# Learned estimates of DFT results for materials that may not exist (not simulated directly)

Task: estimate the ML-r2SCAN+rVV10 result for non-crystalline Al₀.₄₁Si₀.₂₅Zr₀.₂₂Sr₀.₁₂O₁.₆₈ (remark: a learned potential made the glass).
Answer: density (d) 3.6 g/cc

Task: estimate the ML-r2SCAN+rVV10 result for non-crystalline Te₀.₉₃P₀.₀₇ (remark: a learned potential made the glass).
Answer: density (d) 5.6 g/cc

Q: What does ML-r2SCAN+rVV10 give for non-crystalline Sc₀.₇₆Al₀.₁₃Nb₀.₁₁O₁.₆₁ (remark: a learned potential made the glass)?
A: The density (d) is 4.0 g/cc.

Task: estimate the ML-r2SCAN+rVV10 result for non-crystalline Hf₀.₇₆Y₀.₂₄O₁.₈₈ (remark: a learned potential made the glass).
Answer: density (d) 8.5 g/cc